Learned estimates of DFT results for possibly hypothetical materials (not first-principles results):

orthorhombic PtF4 (space group #43), substitutional oxygen on the fluorine site (O_{F}) / ML-r²SCAN with HSE06 band edges (remark: further charges may be stable) / transition level above valence band (0/-1) 2.8 eV
orthorhombic Cu2CdGeS4 (space group #31), substitutional gallium on the cadmium site (Ga_{Cd}) / ML-DD-RSH-CAM (remark: further charges may be stable) / transition level above valence band (0/-1) 2.2 eV
Ca2Zn3PdGe4 (space group P-4m2) / ML-DFT (r2SCAN) / plasma frequency 5.0 eV
monoclinic Ir6ON5 (space group #12), neutral vacant nitrogen site (Vac_{N}), N-rich chemical potentials / ML-DFT (r2SCAN) / formation energy 0.4 eV
monolayer ZrNCl on Ti(0001) / ML-r²SCAN+rVV10 with HSE06 band edges (remark: this method failed a lab check) / electron barrier -0.2 eV
monoclinic LaMg9Ru3 (space group #12), diffusion of interstitial magnesium, path: the easiest / ML-r²SCAN on a learned potential's paths / migration barrier 0.2 eV
tetragonal CuAlO2 (space group #122), oxygen self-interstitial (O_{i}), growth conditions giving the lowest defect formation energy / ML-r²SCAN with HSE06 band edges (remark: further charges may be stable) / formation energy with Fermi level in mid gap 1.4 eV
orthorhombic In2GeS (space group #59) / ML-r²SCAN+rVV10 / estimated band gap 0.0 eV
WTiB glass (atomic ratio W:Ti:B = 45:6:49) / ML-DFT (r2SCAN) (remark: a learned potential made the glass) / density 13.5 g/cm³
monoclinic NaErSnO4 (space group #14), (011) face / ML-DFT (r2SCAN) / surface energy 1.2 J/m2
Lu2Ti2O7(110) deposited on trigonal SiO2(10-11), fit 2 / ML-r²SCAN+rVV10 with HSE06 band edges / valence offset (film less substrate) 0.8 eV
monoclinic VCd4Fe3O11F5 (space group #5), T = 300 K / ML-r²SCAN+U / isotopically pure lattice thermal conductivity 1.8 W/(m K)
TiGeSe glass (atomic ratio Ti:Ge:Se = 53:14:33) / ML-r²SCAN+rVV10 (remark: a learned potential made the glass) / Young's modulus 91 GPa
tetragonal AlIr3 (space group #115), Al_Ir–Ir_Al double antisite, charge: 0 / ML-DFT (r2SCAN) / energy to exchange two nearby atoms 0.8 eV
orthorhombic Si4Ni13Te6Ir8Pd6 (space group #35) / ML-DFT (r2SCAN) / estimated band gap 0.0 eV
ZnO/In0.125Al0.875N on GaN(0001) / ML-HSE06 + spin-orbit coupling (remark: this method failed a lab check) / hole barrier from the first layer into the second 0.5 eV